This document contains no calculations or measurements, only machine-learned estimates of what each named method would give. Some random noise has been added.

At the ML-estimated r2SCAN level, the interfacial work of separation (both surfaces relaxed, impurity retained by the one that binds it more strongly) for Ag(111) deposited over F at a coverage of 0.86 ML on W-ended tungsten carbide-type WC(0001) (remark: not checked against measurements) is about 0.4 J/m².
ML-estimated r2SCAN+rVV10 | an interface holding F at 0.21 monolayer coverage between Co(0001) and HfO2(001) (tetragonal zirconia structure) (remark: this method failed a lab check: a work of adhesion's change between two substrates) | relaxed separation energy per unit area | 1.2 J/m2
Note that the ML-estimated r2SCAN+rVV10 relaxed separation energy per unit area for the In(101)/B-ended aluminium diboride-type TaB2(0001) boundary decorated with 2.7e14 Ti atoms per square centimetre (remark: this method has passed no lab check, and failed one on pairs that react) is 2.22 J/m2.
In ML-estimated r2SCAN+rVV10, the interfacial work of separation (both surfaces relaxed, impurity retained by the one that binds it more strongly) associated with an interface holding H at an areal density of 9.4 nm^-2 between K(110) and LaB6(111) (calcium hexaboride structure) (remark: this method has passed no lab check, and failed one on pairs that react) is about 0.99 J/m².
The entry for Au(111) on BaSO4(100) (baryte structure) with 0.93 ML of B where the two meet (remark: this method failed a lab check: a work of adhesion's change between two substrates) records the ML-estimated r2SCAN+rVV10 impurity-modified work of separation as about 0.77 J/m2.
Applied to the Al3Sc(111)/Al-ended 211 MAX-type V2AlC(0001) boundary decorated with 4.3e14 atoms/cm² of Cl (remark: not checked against measurements), ML-estimated r2SCAN gives the relaxed work of separation (cost per unit area of detaching the film, with the impurity on the more favourable face) as about 0.0 J/m².
